Task: estimate the ML-DFT (r2SCAN) result for Dy3PtIn2 [No. 123].
Answer: imaginary part of the interband dielectric function at 3 eV 12.3

Q: What does ML-DFT (r2SCAN) give for TmPt2B [No. 180]?
A: The imaginary part of the interband dielectric function at 3 eV is 13.2.

Q: What does ML-DFT (r2SCAN) give for NbRuRhPd [No. 47]?
A: The imaginary part of the interband dielectric function at 3 eV is 29.4.

Q: What does ML-DFT (r2SCAN) give for Zr6Sn2B [No. 39]?
A: The imaginary part of the interband dielectric function at 3 eV is 13.2.

Task: estimate the ML-DFT (r2SCAN) result for Cu6AuGe [No. 187].
Answer: imaginary part of the interband dielectric function at 3 eV 8.8

Task: estimate the ML-DFT (r2SCAN) result for MoGaCu4 [P6322].
Answer: imaginary part of the interband dielectric function at 3 eV 15.6

Task: estimate the ML-DFT (r2SCAN) result for CaLa6Mg5 [No. 65].
Answer: imaginary part of the interband dielectric function at 3 eV 8.3

Task: estimate the ML-DFT (r2SCAN) result for NpCoC [No. 131].
Answer: imaginary part of the interband dielectric function at 3 eV 12.9